Estimates for ideal, clean interfaces

Q: What does ML-predicted r2SCAN+rVV10 give for P63/mmc Ta2GaC(0001) on P42/mnm RuO2(101)?
A: The work of separation per unit area is 5.12 J/m2.

Q: What does ML-predicted r2SCAN+rVV10 give for Pbam Bi2Al4O9(100) on Pm-3m TlBr(100)?
A: The work of separation per unit area is 0.65 J/m2.

Task: estimate the ML-predicted r2SCAN+rVV10 result for Pm-3m LaB6(111) on P6222 NbGe2(0001).
Answer: work of separation per unit area 2.29 J/m2

Q: What does ML-predicted r2SCAN+rVV10 give for a P6/mmm VB2 (10-12)/Fm-3m Pt (100) junction?
A: The work of separation per unit area is 5.01 J/m2.

Task: estimate the ML-predicted r2SCAN+rVV10 result for I4/mcm CuAl2(211) on P21/c MoO2(010).
Answer: work of separation per unit area 1.76 J/m2

Q: What does ML-predicted r2SCAN+rVV10 give for a P-3m1 HfSe2 (0001)/Fm-3m BaS (100) junction?
A: The work of separation per unit area is 0.39 J/m2.

Q: What does ML-predicted r2SCAN+rVV10 give for rhombohedral trifluoride-structured AlF3 (01−12) covered by Hf (0001) (remark: this method failed a lab check: a work of adhesion's change between two substrates)?
A: The interface separation energy is 1.06 J/m2.

Q: What does ML-predicted r2SCAN+rVV10 give for Pm-3m HoHg(111) on Pm-3m YZn(100)?
A: The work of separation per unit area is 2.53 J/m2.

Q: What does ML-predicted r2SCAN+rVV10 give for a Fm-3m PbS (100)/P4/nmm BaHBr (001) junction?
A: The work of separation per unit area is 0.22 J/m2.

Task: estimate the ML-predicted r2SCAN+rVV10 result for Sc-terminated aluminium diboride-structured ScB2 (11−21) covered by Pd (111) (remark: this method has passed no lab check, and failed one on pairs that react).
Answer: interface separation energy 3.53 J/m2

Task: estimate the ML-predicted r2SCAN+rVV10 result for a Fm-3m NbN (100)/R-3m La2GeI2 (0001) junction (remark: this method failed a lab check: work of separation).
Answer: work of separation per unit area 0.52 J/m2

Q: What does ML-predicted r2SCAN+rVV10 give for a P6_3/mmc Ru (0001)/Cmcm HfTe5 (010) junction?
A: The work of separation per unit area is 1.31 J/m2.

Task: estimate the ML-predicted r2SCAN+rVV10 result for a Pa-3 PdAs2 (110)/P6/mmm AlB2 (10-11) junction.
Answer: work of separation per unit area 1.87 J/m2

Task: estimate the ML-predicted r2SCAN+rVV10 result for Fm-3m Ac(111) on P4/mmm NbIr(110).
Answer: work of separation per unit area 2.98 J/m2

Q: What does ML-predicted r2SCAN+rVV10 give for an I4/mcm Zr2Si (101)/P6_3/mmc Mg (0001) junction?
A: The work of separation per unit area is 1.91 J/m2.

Q: What does ML-predicted r2SCAN+rVV10 give for a P-6m2 WC (10-10)/I4_1md TaAs (001) junction?
A: The work of separation per unit area is 5.11 J/m2.

Task: estimate the ML-predicted r2SCAN+rVV10 result for an Im-3m Cr (100)/I4/m Ta4N5 (001) junction.
Answer: work of separation per unit area 3.96 J/m2

Task: estimate the ML-predicted r2SCAN+rVV10 result for a R-3m LiPb (01-12)/P-3m1 Li2CeP2 (0001) junction (remark: this method failed a lab check: work of separation).
Answer: work of separation per unit area 0.68 J/m2

Q: What does ML-predicted r2SCAN+rVV10 give for an I-42d CuInS2 (101)/R-3m RbLaO2 (0001) junction?
A: The work of separation per unit area is 0.34 J/m2.

Q: What does ML-predicted r2SCAN+rVV10 give for a Pnma Ni2Si (101)/C2/c Cu6Sn5 (001) junction?
A: The work of separation per unit area is 2.61 J/m2.

Task: estimate the ML-predicted r2SCAN+rVV10 result for a Fm-3m ErSb (100)/Pnnm PtGe2 (101) junction.
Answer: work of separation per unit area 1.43 J/m2

Q: What does ML-predicted r2SCAN+rVV10 give for a Cmmm Ta5B6 (010)/Im-3m Mo (110) junction?
A: The work of separation per unit area is 6.33 J/m2.

Task: estimate the ML-predicted r2SCAN+rVV10 result for a P-62m TaN (10-11)/Cmcm YGe (010) junction.
Answer: work of separation per unit area 2.52 J/m2

Q: What does ML-predicted r2SCAN+rVV10 give for R-3m MoB2(10-14) on P63/mmc Pt2Si3(10-10)?
A: The work of separation per unit area is 2.73 J/m2.

Task: estimate the ML-predicted r2SCAN+rVV10 result for Fd-3m Bi2Ir2O7(111) on Imm2 Cu2GeTe3(101).
Answer: work of separation per unit area 1.46 J/m2

Task: estimate the ML-predicted r2SCAN+rVV10 result for a P6_3/mmc Sr (10-11)/I4/mcm CoSn2 (101) junction.
Answer: work of separation per unit area 1.61 J/m2

Q: What does ML-predicted r2SCAN+rVV10 give for an I4/mcm Fe2B (101)/C2/c Nb2O5 (001) junction (remark: this method failed a lab check: work of separation)?
A: The work of separation per unit area is 1.32 J/m2.

Q: What does ML-predicted r2SCAN+rVV10 give for I4/mmm BaO2(110) on Pmc21 AlInN2(110) [wurtzite (10-10)]?
A: The work of separation per unit area is 1.04 J/m2.

Task: estimate the ML-predicted r2SCAN+rVV10 result for Pmmn TaNi3(001) on I4/mcm Ta2Ni(110).
Answer: work of separation per unit area 5.52 J/m2

Task: estimate the ML-predicted r2SCAN+rVV10 result for a Pnma Pd3B (110)/P6_3/mmc Hf2S (10-12) junction.
Answer: work of separation per unit area 3.96 J/m2

Q: What does ML-predicted r2SCAN+rVV10 give for Pt(001) on Hf-ended HfB2(0001) (aluminium diboride structure) (remark: this method has passed no lab check, and failed one on pairs that react)?
A: The interface separation energy is 6.98 J/m2.

Task: estimate the ML-predicted r2SCAN+rVV10 result for a R-3 Mo3Te4 (01-12)/F-43m TiCoSb (110) junction (remark: this method failed a lab check: work of separation).
Answer: work of separation per unit area 1.29 J/m2